Surrogate-model predictions

[ML-HSE06 hybrid DFT] h-boron nitride in P6_3/mmc, #194, titanium–zirconium complex (Ti_B–Zr_B): binding energy (positive if they attract) (between neutral defects) = 1.37 eV
[ML-HSE06 hybrid DFT] sapphire (aluminum oxide), antimony–chlorine complex (Sb_Al–Cl_i): binding energy (positive if they attract) (Sb_Al(+2) + Cl_i(+1) → Sb_Al–Cl_i(+3)) = -0.69 eV
[ML-HSE06 hybrid DFT] 4H-silicon carbide in P6_3mc, #186, phosphorus–chromium complex (P_C–Cr_i): binding energy (positive if they attract) (P_C(+1) + Cr_i(+2) → P_C–Cr_i(+3)) = -0.86 eV
[ML-estimated HSE06 hybrid DFT] monoclinic zirconium dioxide, sulfur–tungsten complex (S_O–W_Zr): binding energy (positive if they attract) (S_O(0) + W_Zr(-1) → S_O–W_Zr(-1)) = 0.75 eV
[ML-HSE06 hybrid DFT] germanium, tellurium–sodium complex (Te_Ge–Na_i): binding energy (positive if they attract) (Te_Ge(+2) + Na_i(+1) + 2 e⁻ → Te_Ge–Na_i(+1)) = 0.13 eV
[ML-estimated HSE06 hybrid DFT] magnesia, vacancy–fluorine complex (V_O–F_i): binding energy (positive if they attract) (between neutral defects) = 4.19 eV
[ML-estimated HSE06 hybrid DFT] 2H-molybdenum disulphide in P6_3/mmc, #194, niobium–niobium complex (Nb_Mo–Nb_Mo): binding energy (positive if they attract) (Fermi level at the conduction band's bottom) = -0.53 eV
[ML-estimated HSE06 hybrid DFT] silicon, hafnium–nitrogen complex (Hf_Si–N_i): binding energy (positive if they attract) (Fermi level at the valence band's top) = 0.81 eV
[ML-predicted HSE06 hybrid DFT] gallium(III) nitride, carbon–iodine complex (C_Ga–I_N): binding energy (positive if they attract) (C_Ga(+1) + I_N(+2) → C_Ga–I_N(+3)) = 0.5 eV
[surrogate HSE06 hybrid DFT] indium(III) phosphide, boron–nitrogen complex (B_In–N_i): binding energy (positive if they attract) (between neutral defects) = 0.73 eV
[surrogate HSE06 hybrid DFT] β-silicon nitride in P6_3/m, #176, selenium–tin complex (Se_N–Sn_Si): binding energy (positive if they attract) (Fermi level at mid-gap) = -0.12 eV
[ML-HSE06 hybrid DFT] quartz-type germania, carbon–chlorine complex (C_O–Cl_O): binding energy (positive if they attract) (C_O(-2) + Cl_O(+1) → C_O–Cl_O(-1)) = 2.69 eV
[ML-estimated HSE06 hybrid DFT] quartz (silicon dioxide) in P3_221, #154, zinc–hydrogen complex (Zn_Si–H_i): binding energy (positive if they attract) (Zn_Si(-2) + H_i(+1) → Zn_Si–H_i(-1)) = 3.46 eV
[ML-estimated HSE06 hybrid DFT] Si2N2O in Cmc21, Se on O's site next to W on Si's site: binding energy (positive if they attract) (Se_O(0) + W_Si(-2) → Se_O–W_Si(-2)) = 1.28 eV
[surrogate HSE06 hybrid DFT] CuAu-I ordered InGaAs2, antimony–zinc complex (Sb_In–Zn_Ga), alloy with ordered site occupancy: binding energy (positive if they attract) (between neutral defects) = 1.15 eV
[surrogate HSE06 hybrid DFT] aluminum nitride, carbon–cobalt complex (C_i–Co_i): binding energy (positive if they attract) (C_i(-2) + Co_i(+1) → C_i–Co_i(-1)) = 2.51 eV